Approximate values from a learned model for possibly hypothetical materials:

amorphous B0.5Ga0.5O0.91N0.39 on GaN by ML-r²SCAN with hybrid band edges (remark: a learned potential made the glass; this method failed a lab check) -> conduction band offset (insulator relative to the semiconductor) 2.06 eV
interface between Al0.5Ta0.5O1.71N0.19 and 1L tungsten diselenide by ML-r²SCAN with hybrid band edges (remark: a learned potential made the glass; this method failed a lab check) -> conduction band offset (insulator relative to the semiconductor) 0.57 eV
interface between Al0.8Ti0.2O0.36N0.83 and SiGe by ML-r²SCAN with hybrid band edges (remark: a learned potential made the glass; this method failed a lab check) -> conduction band offset (insulator relative to the semiconductor) 0.88 eV
interface between La0.8Ta0.2O1.7 and 1L tungsten disulfide by ML-r²SCAN with hybrid band edges (remark: a learned potential made the glass; this method failed a lab check) -> conduction band offset (insulator relative to the semiconductor) 3.29 eV
amorphous Al0.7P0.3O1.31N0.33 on Si by ML-r²SCAN with hybrid band edges (remark: a learned potential made the glass; this method failed a lab check) -> conduction band offset (insulator relative to the semiconductor) 2.03 eV
interface between Al0.5Si0.5O0.7N0.7 and 1L molybdenum diselenide by ML-r²SCAN with hybrid band edges (remark: a learned potential made the glass; this method failed a lab check) -> conduction band offset (insulator relative to the semiconductor) 1.69 eV
interface between LaN0.27O1.09 and 1L tungsten diselenide by ML-r²SCAN with hybrid band edges (remark: a learned potential made the glass; this method failed a lab check) -> conduction band offset (insulator relative to the semiconductor) 2.25 eV
interface between P2Zr2Al9 and gallium nitride by ML-r²SCAN with hybrid band edges (remark: a learned potential made the glass; this method failed a lab check) -> conduction band offset (insulator relative to the semiconductor) 0.83 eV